- Al0.6875Ga0.3125As0.4375Sb0.5625/GaAs0.5Sb0.5 on InP(001): ML-HSE06 + SOC (remark: this method failed a lab check) electron barrier from the first layer into the second -0.5 eV
- HfSe2 monolayer on a Zn (0001) electrode: ML-r2SCAN+rVV10 unrelaxed work of separation 0.5 J/m²
- ZrOs2/Ga2AsP (110) interface: ML-DFT (r2SCAN) interface energy 0.5 J/m²
- Er3FO10Si3 in P2_1/c: ML-DFT (r2SCAN) shear modulus 67 GPa
- Mo3W on amorphous ZrO2: ML-DFT (r2SCAN) (remark: a learned potential made the glass) unrelaxed work of separation 3.0 J/m²
- Mo3Co in Pmmn, (010) surface: ML-RPBE adsorption energy of N by RPBE -1.5 eV
- melt-quenched amorphous Zr15.1Hf8.4Nb6.8Si1.9O67.8: ML-DFT (r2SCAN) (remark: a learned potential made the glass) static dielectric constant 21
- NaK7Sb8F48 in Fm-3m: ML-hybrid DFT (HSE06) predicted band gap 7.4 eV
- melt-quenched amorphous SiSbTeSe (atomic ratio Si:Sb:Te:Se = 28:19:32:21): ML-r2SCAN+rVV10 (remark: a learned potential made the glass) density 4.4 g/cm³
- Ag2CuNbSe4 in P-42m: ML-DFT (r2SCAN) mean lattice thermal conductivity with one isotope of each element at 300 K by the Boltzmann equation in r2SCAN 2.7 W/(m K)
- orthorhombic AgCuS (010) covered by cubic VTc (110): ML-r2SCAN+rVV10 with HSE06 band edges (remark: this method failed a lab check) electron barrier 0.4 eV
- Hf0.9Sc0.1O1.95/In2AsP interface: ML-r2SCAN with hybrid band edges (remark: a learned potential made the glass; this method failed a lab check) electron barrier 3.0 eV